A fitted model's guesses for materials that may not exist.

ML-DFT-HSE06 gives the (110) SrPtO₃ surface [C222₁] (from the bulk band edges) an ionization energy of 5.55 eV. ML-DFT-r2SCAN predicts that the (01-18) LaAcN₂ surface [R-3m] has a γ_surf of 0.65 J/m2. ML-DFT-r2SCAN gives Ba5AlRu2O11 [P21/c] a rigidity modulus of 48.4 GPa. ML-r2SCAN+rVV10 predicts that YSbSe₄ [P2₁/c] (remark: without LO-TO splitting) has a highest optical phonon frequency at Γ of 236 cm^-1.